compound & theory & remark & valence band offset E$_v$(film) − E$_v$(substrate) [eV] \\
\hline
P6$_3$/mmc BN (0001)/4H SiC (10$\bar{1}$0) interface, lattice match 3 & ML-r2SCAN+rVV10 with HSE06 band edges & - & -0.7 \\
Pnnm FeAs$_2$ (001)/Pnnm CaCl$_2$ (110) interface & ML-r2SCAN+rVV10 with HSE06 band edges & - & 3.2 \\
P6$_3$mc CdBr$_2$ (0001) [4H polytype]/Cmc2$_1$ Si$_2$N$_2$O (110) interface & ML-r2SCAN+rVV10 with HSE06 band edges & - & -0.8 \\
Fm$\bar{3}$m PbF$_2$ (110)/Fm$\bar{3}$m CaO (100) interface & ML-r2SCAN+rVV10 with HSE06 band edges & - & -1.3 \\
P6$_3$mc GaN (11$\bar{2}$0)/Fd$\bar{3}$m C (111) interface & ML-r2SCAN+rVV10 with HSE06 band edges & - & -1.0 \\
Fm-3m SrCl2(111) on Pa-3 RuTe2(111) & ML-r2SCAN+rVV10 with HSE06 band edges & - & -2.6 \\
R$\bar{3}$c Fe$_2$O$_3$ (0001)/I$\bar{4}$2d CuGaSe$_2$ (103) interface, lattice match 2 & ML-r2SCAN+rVV10 with HSE06 band edges & - & -1.5 \\
R-3m B6As(10-11) on F-43m SiGe(110) & ML-r2SCAN+rVV10 with HSE06 band edges & - & -1.6 \\
Cmc2$_1$ SrBi$_2$Ta$_2$O$_9$ (100)/R$\bar{3}$m RbPrSe$_2$ (0001) interface & ML-r2SCAN+rVV10 with HSE06 band edges & 4f levels left out & -3.4 \\
P$\bar{4}$m2 AlInP$_2$ (112) [zincblende (110)]/Ia$\bar{3}$ Y$_2$O$_3$ (110) interface & ML-r2SCAN+rVV10 with HSE06 band edges & - & 2.6 \\
Pna2$_1$ ZnCl$_2$ (010)/R$\bar{3}$m CuGaO$_2$ (01$\bar{1}$2) interface & ML-r2SCAN+rVV10 with HSE06 band edges & - & -2.2 \\
R$\bar{3}$m Cs$_2$O (0001)/P$\bar{3}$m1 SrZn$_2$P$_2$ (0001) interface & ML-r2SCAN+rVV10 with HSE06 band edges & - & 0.8 \\